* SiO2/HfO2 (amorphous, oxide dipole layer with Y/Be = 75/25): ML-r2SCAN (remark: a learned potential made the glass; this method failed a lab check; the HfO2 is largely crystalline) threshold voltage shift -0.304 V
* amorphous SiO2/HfO2 with an oxide layer of 75% Zr and 25% Ta: ML-r2SCAN (remark: a learned potential made the glass; this method failed a lab check; the HfO2 is largely crystalline) threshold voltage shift -0.100 V
* SiO2/HfO2 (amorphous, oxide dipole layer with Ga/V = 75/25): ML-r2SCAN (remark: a learned potential made the glass; this method failed a lab check; the HfO2 is largely crystalline) threshold voltage shift 0.076 V
* amorphous SiO2/HfO2 with an oxide layer of 75% In and 25% Ce: ML-r2SCAN (remark: a learned potential made the glass; this method failed a lab check; the HfO2 is largely crystalline) threshold voltage shift -0.244 V
* amorphous SiO2–HfO2 dielectric stack whose Ac–C–O interlayer contains 3.6×10¹⁴ cations per square centimetre (50% Ac and 50% C): ML-r2SCAN (remark: a learned potential made the glass; this method failed a lab check; the HfO2 is largely crystalline) threshold voltage shift -0.610 V
* SiO2/HfO2 (amorphous, oxide dipole layer with Ce/Ti = 75/25): ML-r2SCAN (remark: a learned potential made the glass; this method failed a lab check; the HfO2 is largely crystalline) threshold voltage shift -0.449 V
* SiO2/HfO2 (amorphous, oxide dipole layer with Tc/Po = 75/25): ML-r2SCAN (remark: a learned potential made the glass; this method failed a lab check; the HfO2 is largely crystalline) threshold voltage shift -0.423 V
* amorphous SiO2/HfO2 with an oxide layer of 50% Tc and 50% Sc, at 3.6×10¹⁴ cations/cm²: ML-r2SCAN (remark: a learned potential made the glass; this method failed a lab check; the HfO2 is largely crystalline) threshold voltage shift -0.208 V